* anticotunnite Cs2S(100) with a cubic Laves phase YRh2(111) overlayer: ML-r2SCAN+rVV10 with HSE06 band edges (remark: this method failed a lab check) φBn 0.7 eV
* monolayer PbI2 on ZrN(100): ML-r2SCAN+rVV10 with HSE06 band edges (remark: this method failed a lab check) φBn 0.5 eV